According to ML-r2SCAN with HSE06 band edges, the Va_F defect in CuBaTeF (space group P4/nmm, No. 129) (remark: further charges may be stable) has an acceptor level (0/-) above Ev of 2.2 eV. According to ML-DFT-r2SCAN, AgTiSr2C4O12 (space group Cm, No. 8) has a hole effective mass mp* of 13 m0. At the ML-DD-r2SCANH with spin-orbit coupling level, SrZn4Te5 (space group P213) shows an estimated Eg of 2.2 eV. According to ML-r2SCAN+rVV10, I-4 ZnIn2Se4(100) on Immm Rb2PtS2(001) (remark: this method failed a lab check) has a work of interfacial separation of 0.4 J/m^2. At the ML-DFT-r2SCAN level, ZnGa2GeAs4 (space group I-4) shows a shear modulus of 46 GPa. According to ML-r2SCAN+rVV10, Cd4SrBa3Te8 (space group P-1, No. 2) (T = 300 K) has an isotopically pure lattice thermal conductivity of 0.6 W/m·K. At the ML-DFT-HSE06 level, LiGaS2 (space group Pca21) shows a high-frequency dielectric constant of 4.4. According to ML-r2SCAN with HSE06 band edges, the interface between AgZn and AlGaAs2(001) (remark: this method failed a lab check) has a ΦBn of 1.1 eV. According to ML-DFT-HSE06, Nb3VMn8 (space group R3m) has an estimated Eg of 0.0 eV. At the ML-DFT-r2SCAN level, KSr2IO6 (space group P1, No. 1) shows an estimated Eg of 3.3 eV. According to ML-r2SCAN+rVV10 with HSE06 band edges, 1L-phosphorene/TaN(110) (remark: this method failed a lab check) has a ΦBn of 0.6 eV. According to ML-DFT-r2SCAN, amorphous Si–Al–O–N (24.5 at.% Si, 11.5 at.% Al, 59.5 at.% O and 4.5 at.% N) (remark: a learned potential made the glass) has a ΔE_form of -2.8 eV atom⁻¹. At the ML-DFT-HSE06 level, BaPtS2O8 (space group C2/m, No. 12) shows an estimated Eg of 3.8 eV. At the ML-DFT-r2SCAN level, the (111) surface of Co5AlB (space group P4/mmm) shows a γ_surf of 2.3 J/m^2. At the ML-DFT-r2SCAN level, amorphous TiTeSe (atomic ratio Ti:Te:Se = 17:24:59) (remark: a learned potential made the glass) shows a DC dielectric constant of 21. According to ML-G0W0 with spin-orbit coupling, AuAgF4 (space group P4/mmm) has an estimated Eg of 2.9 eV.